ML estimates for known or invented materials.

Y3CN3 [#123] by ML-r2SCAN meta-GGA => estimated band gap 0.00 eV
amorphous SiO2/HfO2 with an oxide layer of Ho by ML-r2SCAN meta-GGA (remark: a learned potential made the glass; this method failed a lab check; the HfO2 is largely crystalline) => threshold voltage shift ΔV_th -0.340 V
Ni3Mg2Ca3Sr2O10 [#146] by ML-HSE06 hybrid DFT => estimated band gap 4.16 eV
ScMn2Sb [#187] by ML-r2SCAN meta-GGA => shear modulus μ 38.6 GPa
In2NbBa [#63] by ML-r2SCAN+rVV10 => compression modulus 47.4 GPa
SnNb4C2S (21-31) [#187] by an ML model of the study of adsorption in HSE06 (starting from r2SCAN+rVV10's structures) => HSE06-calculated sulfur adsorption energy ΔE_S -2.22 eV
NiAl(110) on Ga2O3(11−20) (corundum structure) by ML-r2SCAN+rVV10 (remark: this method failed a lab check) => work of interfacial separation per unit area 1.66 J m-2
AgIr2Sc5 [#140] by ML-r2SCAN meta-GGA => heat of formation -0.68 eV/atom